{"formula": "amorphous Si64Al30Ti6 oxynitride with 29% N", "xc": "ML-r²SCAN", "remark": "a learned potential made the glass", "form. energy [eV atom⁻¹]": -2.4}